Estimated by a model fitted to DFT

According to ML-estimated r²SCAN+rVV10, the B-terminated aluminium diboride-structured ScB2(11−21)–La(001) interface (remark: this method has passed no lab check, and failed one on pairs that react) has a work of separation of 3.37 J/m². According to ML-estimated r²SCAN+rVV10, Y5Si3(0001) grown on Ti(0001) has a work of separation of 3 J/m². According to ML-estimated r²SCAN+rVV10, the sinoite-structured Si2N2O(010)–La(111) interface (remark: this method failed its lab check) has a work of separation of 2.61 J/m². At the ML-estimated r²SCAN+rVV10 level, P213 RhSi(111) on R-3m Sb(0001) shows a work of separation of 1.72 J/m². According to ML-estimated r²SCAN+rVV10, C2/c BiO2(111) on Pnma YCuS2(100) has a work of separation of 1.72 J/m². According to ML-estimated r²SCAN+rVV10, Ca4Sb2O(001) grown on SrGd2O4(001) has a work of separation of 0.69 J/m². According to ML-estimated r²SCAN+rVV10, the Ga-terminated 211 MAX-structured Ti2GaC(0001)–Cu(111) interface (remark: this method has passed no lab check, and failed one on pairs that react) has a work of separation of 3.08 J/m². At the ML-estimated r²SCAN+rVV10 level, Hf2S(10-12) grown on Ti5Se4(110) shows a work of separation of 2.18 J/m².